ML estimates for real and hypothetical materials (not calculations):

Within ML-r2SCAN meta-GGA, HfRh4Zn3 intermetallic (P4/mmm) is found to have a modulus of rigidity (G) of 84 GPa.

Within ML-r2SCAN+rVV10, silver zinc indium sulfide (AgZn2InS4) (I-42m) is found to have a mean linear CTE at room temperature of 6.0 ppm/K.